Machine-learning estimates, not calculations

## TaSb2(001)/NaCl(100) junction
ML-estimated r2SCAN+rVV10 results
remark: this method failed a lab check: work of separation
work of separation: 0.2 J/m²

## BaNbO3(100)/BiOCl(001) junction
ML-estimated r2SCAN+rVV10 results
remark: this method failed a lab check: work of separation
work of separation: 1.2 J/m²

## LaCu2(10-11)/K(110) junction
ML-estimated r2SCAN+rVV10 results
work of separation: 0.7 J/m²

## ScGe(001)/ZrTe(10-10) junction
ML-estimated r2SCAN+rVV10 results
work of separation: 0.9 J/m²